Approximate values from a learned model for possibly hypothetical materials (not first-principles results)

ML-r2SCAN with HSE06 band edges run on orthorhombic BiY₂SbO₈ (Cmmm), Sb-site vacancy, under the most favorable growth conditions for the defect (remark: further charges may be stable) finished: formation energy for EF in the middle of the band gap = 7.09 eV
ML-r2SCAN with HSE06 band edges run on orthorhombic UMgB₂O₇ (Pbcm), interstitial O, under the most favorable growth conditions for the defect (remark: further charges may be stable) finished: formation energy for EF in the middle of the band gap = 2.34 eV
ML-r2SCAN with HSE06 band edges run on triclinic Al₂Fe₃Si₃ (P-1), Hf on the Si site, under the most favorable growth conditions for the defect (remark: further charges may be stable) finished: formation energy for EF in the middle of the band gap = 2.34 eV
ML-r2SCAN+rVV10 with HSE06 band edges run on orthorhombic SnAg₂Te₂Se (Cmc2₁), Ag-site vacancy, under the most favorable growth conditions for the defect (remark: further charges may be stable) finished: formation energy for EF in the middle of the band gap = 0.29 eV
ML-r2SCAN with HSE06 band edges run on SnTe3O8 (Ia-3), interstitial H, in the growth that favours it most (remark: further charges may be stable) finished: formation energy for EF in the middle of the band gap = 0.30 eV
ML-r2SCAN with HSE06 band edges run on tetragonal Li₈P₂Se (I4₁md), Li-site vacancy, under the most favorable growth conditions for the defect (remark: further charges may be stable) finished: formation energy for EF in the middle of the band gap = 0.02 eV
ML-r2SCAN+rVV10 with HSE06 band edges run on tetragonal ZnCdMg₂Se₄ (I-42m), Zn-site vacancy, under the most favorable growth conditions for the defect (remark: further charges may be stable) finished: formation energy for EF in the middle of the band gap = 1.82 eV
ML-r2SCAN+rVV10 with HSE06 band edges run on trigonal Al₂Mg₂Se₅ (P-3m1), Gd on the Mg site, under the most favorable growth conditions for the defect (remark: further charges may be stable) finished: formation energy for EF in the middle of the band gap = -0.32 eV